Neural-network predictions for materials that may not exist

ML-HSE06 with spin–orbit coupling predicts that the InxGa1−xP (x = 0.5)/AlxGa1−xAs (x = 0.25) heterojunction grown on GaSb(001) (remark: this method failed a lab check) has a valence band discontinuity ΔE_v (positive if higher in In0.5Ga0.5P) of -0.25 eV. ML-HSE06 with spin–orbit coupling gives the InAs1−xPx (x = 0.0625)/InxAl1−xAs (x = 0.375) heterojunction grown on GaAs0.5625Sb0.4375(110) (remark: this method failed a lab check) a valence band discontinuity ΔE_v (positive if higher in InAs0.9375P0.0625) of 0.50 eV. ML-HSE06 with spin–orbit coupling predicts that In0.25Al0.125Ga0.625As/In0.5Al0.5As0.375P0.625 on GaAs(001) (remark: this method failed a lab check) has a valence band discontinuity ΔE_v (positive if higher in In0.25Al0.125Ga0.625As) of 0.51 eV. ML-HSE06 with spin–orbit coupling predicts that the InxGa1−xAs (x = 0.6875)/In0.6875Al0.3125As0.9375Sb0.0625 heterojunction grown on InP(001) (remark: this method failed a lab check) has a valence band discontinuity ΔE_v (positive if higher in In0.6875Ga0.3125As) of 0.04 eV. ML-HSE06 with spin–orbit coupling predicts that the Sb/Si1−xGex (x = 0.34375) heterojunction grown on Si0.4375Ge0.5625(110) (remark: this method failed a lab check) has a valence band discontinuity ΔE_v (positive if higher in Sb) of 1.14 eV. ML-HSE06 with spin–orbit coupling gives the InxGa1−xAs (x = 0.125)/Al0.6875Ga0.3125As0.125P0.875 heterojunction grown on GaAs(001) (remark: this method failed a lab check) a valence band discontinuity ΔE_v (positive if higher in In0.125Ga0.875As) of 0.72 eV. ML-HSE06 with spin–orbit coupling predicts that the In0.0625Ga0.9375As0.9375P0.0625/InxGa1−xP (x = 0.3125) heterojunction grown on GaAs(001) (remark: this method failed a lab check) has a valence band discontinuity ΔE_v (positive if higher in In0.0625Ga0.9375As0.9375P0.0625) of 0.40 eV. ML-HSE06 with spin–orbit coupling predicts that In0.5625Al0.125Ga0.3125As/Hg0.5625Zn0.4375S0.8125Te0.1875 on InP(001) (remark: this method failed a lab check) has a valence band discontinuity ΔE_v (positive if higher in In0.5625Al0.125Ga0.3125As) of 0.41 eV. ML-HSE06 with spin–orbit coupling gives InP0.375Sb0.625/In0.5625Al0.4375Sb on In0.5625Al0.4375Sb(001) (remark: this method failed a lab check) a valence band discontinuity ΔE_v (positive if higher in InP0.375Sb0.625) of 0.00 eV. ML-HSE06 with spin–orbit coupling predicts that In0.625Al0.375As0.6875Sb0.3125/In0.25Al0.1875Ga0.5625As0.125Sb0.875 on ZnS0.0625Te0.9375(001) (remark: this method failed a lab check) has a valence band discontinuity ΔE_v (positive if higher in In0.625Al0.375As0.6875Sb0.3125) of -0.48 eV. ML-HSE06 with spin–orbit coupling predicts that ZnS0.0625Te0.9375/AlAs0.1875P0.0625Sb0.75 on In0.875Al0.125As(001) (remark: this method failed a lab check) has a valence band discontinuity ΔE_v (positive if higher in ZnS0.0625Te0.9375) of -0.27 eV. ML-HSE06 with spin–orbit coupling predicts that the Mg0.375Cd0.125Zn0.5O/In0.0625Al0.4375Ga0.5N heterojunction grown on Al0.3125Ga0.6875N(0001) (remark: this method failed a lab check) has a valence band discontinuity ΔE_v (positive if higher in Mg0.375Cd0.125Zn0.5O) of 0.03 eV.